Output of a DFT surrogate for materials that may not exist (not simulated directly):

Compound	Space group	Theory	Energy of the next conduction band above the lowest one [eV]
K3CaCeYCl14	P2_1/c	ML-r2SCAN+rVV10	0.0
Li3In3SiSn2Te12	P4mm	ML-r2SCAN+rVV10	0.1
AgSCAs	C2/c	ML-r²SCAN	0.2
AlSi3P3	P2_1	ML-r²SCAN	0.1
LaSmO3	R-3	ML-r²SCAN	0.6
Rb3LiS4	Immm	ML-r2SCAN+rVV10	0.7
Cs2ZnAsH	P21/m	ML-r2SCAN+rVV10	0.1
Pb3Ga3Sn2SbO14	P321	ML-r²SCAN	1.9
Sr6Pa2TaN9	P21	ML-r²SCAN	0.1
CsIn3Cr2O8(OH)6	R-3m	ML-r²SCAN	0.0
K2ZnBr4	P2_1/c	ML-r2SCAN+rVV10	0.8
RbLiCdTe2	I-4m2	ML-r2SCAN+rVV10	1.1
LiScP2O7	C2	ML-r²SCAN	0.2
CsPuTe2	R-3m	ML-r2SCAN+rVV10	0.2
BiMo3N3H6Br6	P-1	ML-r2SCAN+rVV10	0.1
Na3Ca3GaP4	P63mc	ML-r²SCAN	0.6